These calculated values have been blurred a little, so none is exact.

This section concerns V_As-Si_Al in zinc-blende AlAs (F-43m, cubic) (remark: Si_Al–v_As(-2) can rearrange into a lower defect; Si_Al–v_As can rearrange into a lower defect; at or just beyond a band edge in HSE06), whose trap depth E_c − E_t (−1/−2) in approximate DFT-HSE06 is 0.06 eV.
Method: approximate r2SCAN+rVV10 with HSE06 band edges; property: CBO (CaNb2O4 relative to MgMoN2); structure: Pbcm CaNb2O4(010) on P63/mmc MgMoN2(0001); value: about -0.86 eV.
In this work, the trap level E_t − E_v (+1/0) for V_C-Sc_Si in 4H-SiC (P63mc, hexagonal) at the approximate DFT-r2SCAN level is 1.19 eV.
In the approximate r2SCAN+rVV10 with HSE06 band edges description of Pnma Ni2Si(100) on Fm-3m Rb2SnCl6(100) (remark: this method failed a lab check: a barrier's change between two metals on one substrate), the p-SBH is about 3.93 eV.
The approximate DFT-HSE06 functional places the complex binding energy (neutral defects, energy cost of separating the pair) for N_i-Mn_Ga in wurtzite GaN (P63mc, hexagonal) at 2.03 eV.
Estimated energy barrier for migration within the (0 1 0) plane for migration of the antimony interstitial in ordered ferroelectric HfZrO4 (charge state +5) (remark: The r2SCAN search in the smaller supercell gave a path whose top lies 0.3 eV above this path's highest saddle in that same cell; In r2SCAN the search met a form with two or more host atoms on other elements' sites, 2.4 eV under the path's top) (approximate DFT-r2SCAN): 2.68 eV.
Approximate DFT-HSE06 | the Li interstitial at the interface between Si0.75Ge0.25 and the Si(001) substrate (1.69×10¹⁴ cm⁻²) (remark: the alloy is an ordered stand-in) | interfacial segregation energy relative to bulk Si0.75Ge0.25 | 0.0 eV
The approximate PBE0 acceptor ionization energy (0/−1) for In on Ga's site next to N on O's site in beta-Ga2O3 (C2/m) is about 2.99 eV.
For B migration by the interstitial mechanism in Ga2O3 (C2/m, β-phase, charge +3), the approximate DFT-r2SCAN upper bound to the energy barrier for 2D migration in the (2 0 -1) plane is about 1.62 eV.
